Rough figures, taken from calculations and perturbed at random

## YOF (R-3m), migration of interstitial silver, rhombohedral, charge +1
approximate r2SCAN results
kinetic barrier to long-range diffusion (in all three dimensions): 2.71 eV

## HfSiO4 (I41/amd), V_Hf vacancy paired with a missing O atom
approximate HSE06 results
neutral binding energy: 5.39 eV

## β-Si3N4 (P63/m), nearest-neighbor pair of Mg on the Si site and a Hf atom occupying a Si site
approximate HSE06 results
remark: the host may rearrange around Hf_Si–Mg_Si(+1)
+1/0 level relative to the VBM: 0.23 eV

## GaN (P63mc), interstitial As diffusion, wurtzite, charge -1
approximate r2SCAN results
remark: In r2SCAN a form with the displaced host atom further from the guest, or the host further rearranged, lies up to 0.3 eV below the lowest compact form
migration barrier (within the (0 0 1) plane): 1.39 eV

## AlAs (F-43m), -2 state of substitutional Hf on the Al sublattice diffusing with a Al vacancy, zinc-blende
approximate HSE06 results
migration energy (in all three dimensions): 1.95 eV

## Si (Fd-3m), Bi_Si-V_Si pair with charge +1, diamond-cubic
approximate r2SCAN results
remark: r2SCAN's barrier changed by -0.30 eV from the smaller supercell to the larger, so it may not be converged in the cell's size; In r2SCAN, at the lowest form, the triplet lies only +0.11 eV from the closed shell before it relaxes, and it has a path only in the smaller cell
migration enthalpy (in all three dimensions): 1.77 eV

## GaSb (F-43m), vacancy-mediated scandium diffusion, zinc-blende, on Ga's site, paired with a vacancy of Ga, charge -3
approximate r2SCAN results
diffusion barrier (in all three dimensions): 2.58 eV

## ferroelectric orthorhombic HfO2, Sc_Hf-Ta_Hf complex
approximate HSE06 results
fixed-charge binding energy for Sc_Hf(-1) + Ta_Hf(0) → Sc_Hf–Ta_Hf(-1): 0.44 eV

## α-Al2O3, substitutional La on the Al site and substitutional Zn on the Al site on neighbouring sites
approximate HSE06 results
remark: the host may rearrange around La_Al–Zn_Al(+2)
ε(+2/+1) referenced to the valence band edge: 0.84 eV

## 4H-SiC, Mg on Si's site next to a vacancy of C
approximate HSE06 results
ε(0/-1) referenced to the valence band edge: 2.5 eV

## wurtzite AlN, N_i defect as a nearest neighbour of Sc occupying one Al site
approximate HSE06 results
0/-1 level below the conduction band minimum: 3.05 eV

## HfZrO4 (Pc), Sr substituting for Hf paired with W substituting for Hf, an ordered alloy
approximate HSE06 results
E(-1/-2) − E_VBM: 4.04 eV